Estimates, from a fitted model

Columns: ML-estimated fundamental band gap [eV]; ML-estimated fusion temperature [K]
Lu2Zr2O7, 4.74 2600
Al1.28In0.72O3, 4.88 2200
BaBi0.3Sb0.7Te3, 0.43 1100
Li4MgGe2S6, 3.20 1100
BeAg2GeTe4, 0.95 960
K2MnCl4, 5.01 840
CuSbTe6P2, 0.75 680
Sr2V4(TeO6)3, 2.53 1200
RbTlS2 (I4/mcm), 2.24 900
Mg2Ga2Se5, 2.36 1300
Mg2.85Be0.15CdTe4, 2.76 1300
LiMg0.04Zn0.96P, 2.10 1500
GdRbTe2, 2.32 1500
V3Bi0.8B0.2Pb3O12, 2.61 1200
ZnAuSe2Br, 1.82 810
Tb2O2.4S0.6, 4.27 2500